According to ML-r2SCAN+rVV10 with HSE06 band edges, monolayer SnS2 on ZrSiSe (remark: this method failed a lab check) has an n-type SBH of 0.28 eV.
At the ML-r2SCAN+rVV10 with HSE06 band edges level, GaSe monolayer supported on Ru(0001) (remark: this method failed a lab check) shows an n-type SBH of 0.90 eV.
According to ML-r2SCAN+rVV10 with HSE06 band edges, SnO monolayer supported on Re(0001) (remark: this method failed a lab check) has an n-type SBH of 1.59 eV.
At the ML-r2SCAN+rVV10 with HSE06 band edges level, monolayer HfS2 on Cd(0001) (remark: this method failed a lab check) shows an n-type SBH of 0.23 eV.
According to ML-r2SCAN+rVV10 with HSE06 band edges, ZrS3 monolayer supported on TaC(100) (remark: this method failed a lab check) has an n-type SBH of 0.01 eV.
According to ML-r2SCAN+rVV10 with HSE06 band edges, ZrS2 monolayer supported on VTe2 (remark: this method failed a lab check) has an n-type SBH of 0.27 eV.
At the ML-r2SCAN+rVV10 with HSE06 band edges level, GaSe monolayer supported on TiN(100) (remark: this method failed a lab check) shows an n-type SBH of 0.26 eV.
According to ML-r2SCAN+rVV10 with HSE06 band edges, MoSSe monolayer (S side down) supported on AuAl2(111) (remark: this method failed a lab check) has an n-type SBH of 0.38 eV.
At the ML-r2SCAN+rVV10 with HSE06 band edges level, monolayer HfS2 on Co(0001) (remark: this method failed a lab check) shows an n-type SBH of 0.30 eV.
According to ML-r2SCAN+rVV10 with HSE06 band edges, MoS2 monolayer supported on NiSi2(111) (remark: this method failed a lab check) has an n-type SBH of 0.50 eV.
According to ML-r2SCAN+rVV10 with HSE06 band edges, SnSe monolayer supported on Ca2N (remark: this method failed a lab check) has an n-type SBH of 0.65 eV.
According to ML-r2SCAN+rVV10 with HSE06 band edges, monolayer WSi2N4 on In(101) (remark: this method failed a lab check) has an n-type SBH of 0.76 eV.
According to ML-r2SCAN+rVV10 with HSE06 band edges, monolayer Sb2Te3 on HfTe2 (remark: this method failed a lab check) has an n-type SBH of 0.36 eV.
According to ML-r2SCAN+rVV10 with HSE06 band edges, monolayer BiOCl on Cd(10-10) (remark: this method failed a lab check) has an n-type SBH of -0.29 eV.
According to ML-r2SCAN+rVV10 with HSE06 band edges, monolayer Bi2Se3 on NiSi2(111) (remark: this method failed a lab check) has an n-type SBH of -0.78 eV.
At the ML-r2SCAN+rVV10 with HSE06 band edges level, MoS2 monolayer supported on PdTe2 (remark: this method failed a lab check) shows an n-type SBH of 0.65 eV.
According to ML-r2SCAN+rVV10 with HSE06 band edges, PbI2 monolayer supported on Ca2N (remark: this method failed a lab check) has an n-type SBH of 0.85 eV.
According to ML-r2SCAN+rVV10 with HSE06 band edges, monolayer SnO on TaN(100) (remark: this method failed a lab check) has an n-type SBH of 1.52 eV.
According to ML-r2SCAN+rVV10 with HSE06 band edges, WSSe monolayer (S side down) supported on Pd(110) (remark: this method failed a lab check) has an n-type SBH of 0.89 eV.
At the ML-r2SCAN+rVV10 with HSE06 band edges level, ZrSe2 monolayer supported on TiN(100) (remark: this method failed a lab check) shows an n-type SBH of 0.18 eV.
According to ML-r2SCAN+rVV10 with HSE06 band edges, GaSe monolayer supported on TiTe2 (remark: this method failed a lab check) has an n-type SBH of 1.58 eV.
According to ML-r2SCAN+rVV10 with HSE06 band edges, Sb2Te3 monolayer supported on Td-WTe2 (remark: this method failed a lab check) has an n-type SBH of 0.29 eV.
At the ML-r2SCAN+rVV10 with HSE06 band edges level, WSi2N4 monolayer supported on Sn(101) (remark: this method failed a lab check) shows an n-type SBH of 1.09 eV.